Surrogate-model predictions

monoclinic HfO2 [P21/c], Ba on Hf's site next to Hf on O's site by ML-HSE06 hybrid DFT -> binding energy of the complex (positive if bound) for Fermi level in the middle of the gap 3.49 eV
ZrHfO4 [#7], potassium-silver pair (KHf–AgZr), alloy in an ordered configuration by estimated HSE06 hybrid DFT (remark: shallow levels aren't counted) -> trap level E_t − E_v (1-/2-) 1.29 eV
monoclinic ZrO2 [P21/c], Cl on O's site next to P on O's site by ML-HSE06 hybrid DFT (remark: shallow levels aren't counted) -> trap level E_t − E_v (4+/2+) 2.35 eV
θ-Al2O3, diffusion of the W_{Al}-Va_{Al} complex, q=0 by estimated r2SCAN meta-GGA -> migration barrier 3.04 eV
GaN, beryllium-tungsten pair (Be_{i}–W_{Ga}) by surrogate HSE06 hybrid DFT -> binding energy of the complex (positive if bound) for neutral defects 1.16 eV
alpha-quartz SiO2 [P3221], interstitial K next to interstitial O by estimated HSE06 hybrid DFT -> binding energy of the complex (positive if bound) for Fermi level in the middle of the gap 2.1 eV
3C-SiC [F-43m], Ge on Si's site next to Pt on Si's site by estimated HSE06 hybrid DFT -> binding energy of the complex (positive if bound) for (Ge_{Si}–Pt_{Si})^• formed from Ge_{Si}^× + Pt_{Si}^• -0.09 eV
AlN, tin-carbon pair (SnAl–CN) by estimated HSE06 hybrid DFT -> binding energy of the complex (positive if bound) for neutral defects 4.42 eV
cubic CeO2, carbon-vacancy pair (C_{i}–Va_{O}) by ML-predicted HSE06 hybrid DFT (remark: shallow levels aren't counted) -> trap level E_t − E_v (2+/0) 2.63 eV
GaAs, vacancy-phosphorus pair (VGa–PGa) by estimated HSE06 hybrid DFT (remark: shallow levels aren't counted) -> trap level E_t − E_v (1+/0) 0.04 eV
BN [#216], beryllium-hafnium pair (Be_{i}–Hf_{B}) by ML-estimated HSE06 hybrid DFT -> binding energy of the complex (positive if bound) for (Hf_{B}–Be_{i})^× formed from Hf_{B}^× + Be_{i}^× 1.71 eV
Si, nitrogen-gallium pair (N_{i}–Ga_{Si}) by surrogate HSE06 hybrid DFT -> binding energy of the complex (positive if bound) for (Ga_{Si}–N_{i})^× formed from Ga_{Si}′ + N_{i}^• 0.93 eV